ML-r²SCAN gives ScCr₂Ga₄ (I4/mmm) an imaginary part of the interband dielectric function at 2 eV of 22.